Source of all values: a machine-learned model estimating the named method's output, not calculations or measurements. Some random noise has been added.

Estimated HSE06 neutral complex binding energy for a pair of adjacent defects in wurtzite BeO comprising the V_O defect and Ta on the Be sublattice: 1.25 eV.
In this work, the binding energy (cost of moving the two defects far apart, all species neutral) for the 1NN complex of an extra N atom between lattice sites with Bi on the B sublattice in BN (P63/mmc) at the estimated HSE06 level is 2.13 eV.
The estimated HSE06 value of the defect-defect binding energy for a complex of the O monovacancy and one Be atom in place of a host Zn atom at nearest-neighbour separation in wurtzite ZnO (remark: all defects neutral) is -0.06 eV.
The estimated HSE06 data give the complex binding energy (sum of the two neutral formation energies minus that of the neutral pair) for the H_i defect paired with Sc at an interstitial site at nearest-neighbour distance in La2O3 (P-3m1) as 1.66 eV.
This section concerns the first-neighbour pair formed by Sb on the O sublattice and La on the In sublattice in In2O3 (Ia-3), whose pair stabilization energy (energy saved by combining two neutral defects into a neutral complex) in estimated HSE06 is -0.1 eV.
Estimated HSE06 | a single Pt interstitial and the Mn_i defect in adjacent positions in the Si2N2O lattice | defect-pair binding energy (all species neutral, positive for attraction) | 2.3 eV
The predicted pair binding energy (neutral charge states, negative if unbound) for an interstitial Cl atom next to W on the Ga sublattice in zinc-blende GaSb, using estimated HSE06, is 1.5 eV.
Estimated HSE06 neutral binding energy (referenced to the two isolated neutral defects, positive if pairing is favoured) for monolayer MoS2 containing La at a site normally held by Mo and a single Zn adatom as nearest neighbours: about 2.06 eV.
The estimated HSE06 result for the neutral-state binding energy of the Re_Zr substitutional defect as a nearest neighbour of a single Fe interstitial in monoclinic ZrO2 is about 4.43 eV.
For the pair stabilization energy (energy saved by combining two neutral defects into a neutral complex) of the Sc-on-W substitution with the Ag_W substitutional defect as its nearest neighbour in monolayer WS2, estimated HSE06 yields 0.91 eV.
System: one Bi atom in place of a host Si atom directly beside O at a site normally held by C in 3C-SiC; functional: estimated HSE06; defect-pair binding energy (all species neutral, positive for attraction): 1.3 eV.
In this work, the pair binding strength (energy by which the neutral pair lies below its separate neutral constituents) for a vacant O site and Si on the Sn sublattice side by side in litharge-type SnO at the estimated HSE06 level is 0.52 eV.
Entry for one Ni atom in an interstitial position paired with Cd occupying one Be site at nearest-neighbour distance in wurtzite BeO: estimated HSE06 binding energy (energy released when two neutral defects form a neutral pair) = about 0.7 eV.
With exchange and correlation described by estimated HSE06, the pairwise binding energy for the nearest-neighbour pair of an interstitial Sc atom and an extra Au atom between lattice sites in α-quartz SiO2 (remark: all defects neutral) is about 3.28 eV.
The table lists the estimated HSE06 defect-defect binding energy for the 1NN complex of interstitial Ru with Ca substituting for Si in 3C-SiC (remark: all defects neutral) as 3.8 eV.
Estimated HSE06 | Br at a site normally held by S immediately neighbouring C on the S sublattice in monolayer MoS2 (remark: all defects neutral) | defect-defect binding energy | about 2.3 eV
Applied to the Hf vacancy immediately neighbouring one La atom in place of a host Si atom in hafnon, HfSiO4, estimated HSE06 gives the defect-pair binding energy (all species neutral, positive for attraction) as 3.8 eV.
